Estimated by a model fitted to DFT

surrogate HSE06 predicts that the Mg–Ge complex (MgSi–GeSi) in diamond cubic Si (Fd-3m, #227) has an association energy (positive = bound) for (Ge(Si)-Mg(Si))^{-1} from Ge(Si)^{0} + Mg(Si)^{-1} of 0.2 eV.